1. a-Zn0.21Te0.33S0.46: ML-r2SCAN+rVV10 (remark: a learned potential made the glass) E_form -0.25 eV/atom
2. SrMgGe (Pnma), interstitial H: ML-r2SCAN with HSE06 band edges (remark: further charges may be stable) (0/-1) level relative to the valence band maximum 0.08 eV
3. Ni (111) on fluorite-type SrF2 (111): ML-r2SCAN+rVV10 with HSE06 band edges electron barrier height 3.50 eV
4. monoclinic La2YTh3PaO13 (Cm): ML-DFT (r2SCAN) static relative permittivity 22.4
5. monoclinic intermetallic SrBi7 (001) surface (P21/c): ML-r2SCAN+rVV10 specific surface energy 0.41 J/m²
6. amorphous Sb6Se45Te49: ML-r2SCAN+rVV10 (remark: a learned potential made the glass) volumetric mass density 5.26 g/cm3
7. Ga0.4375Al0.5625Sb/In0.25Al0.5625Ga0.1875As, (110) orientation, at the in-plane lattice constant of GaAs: ML-HSE06 + SOC (remark: this method failed a lab check) CBO (second layer relative to the first layer) 0.35 eV
8. I-42m Cu2ZnGeS4 (001) with a R-3m RbHoO2 (0001) overlayer: ML-r2SCAN+rVV10 with HSE06 band edges (remark: 4f levels left out) VBO (film relative to the substrate) 0.75 eV
9. monolayer PtS2 on Cd(10-10): ML-r2SCAN+rVV10 with HSE06 band edges (remark: this method failed a lab check) electron barrier height 0.72 eV
10. a-Al0.43La0.4Si0.17O1.59: an ML model of a learned potential volumetric mass density 4.39 g/cm3
11. triclinic Ce4Zr2TaAlSnO18 (P-1): ML-hybrid DFT (HSE06) predicted Eg 3.41 eV
12. orthorhombic KAu3GeS4 (Pbca): ML-r2SCAN+rVV10 modulus of rigidity 8.8 GPa
13. monoclinic La28Sc4Ge8Se14S9 (P2/m): ML-hybrid DFT (HSE06) predicted Eg 0.00 eV
14. Na2NiO2 (P-3m1): ML-r2SCAN+rVV10 modulus of rigidity 48.1 GPa
15. In0.8125Al0.1875As/InAs0.6875P0.3125 on GaAs0.375Sb0.625(001): ML-HSE06 + SOC (remark: this method failed a lab check) VBO (first layer relative to the second layer) 0.01 eV
16. a-Ga0.6Al0.19Nb0.17Sn0.04O1.69: ML-r2SCAN with HSE06's shift (remark: a learned potential made the glass; this method failed a lab check) predicted Tauc band gap 4.26 eV
17. CsNi27Ge9Te18 (R3m), (11-20) surface: ML-r2SCAN+rVV10 specific surface energy 0.71 J/m²
18. YScO3/Sr0.5Ca0.5TiO3 on LSAT(001): an ML model of a dielectric-dependent hybrid + SOC (remark: this method failed a lab check) VBO (first layer relative to the second layer) -0.12 eV
19. tetragonal intermetallic Ag2Au9In (P4/mmm): ML-DFT (r2SCAN) predicted Eg 0.00 eV
20. P6/mmm LaCu2(10-10) on P42/nmc ZrO2(101): ML-r2SCAN+rVV10 (remark: this method failed a lab check) interfacial work of separation 1.46 J/m²
21. orthorhombic silver oxide Ag2O (Cmc21): ML-DFT (r2SCAN) ΔHf -0.16 eV/atom
22. trigonal Ba2GaSiAgF14 (P3m1): ML-hybrid DFT (HSE06) predicted Eg 2.71 eV
23. monoclinic Ge(TeO3)2 (P21/c), N-on-O substitution: ML-hybrid DFT (HSE06) (remark: further charges may be stable) (0/-1) level relative to the valence band maximum 2.19 eV
24. W15Te19 (P2/m): ML-DFT (r2SCAN) bulk modulus B0 28.2 GPa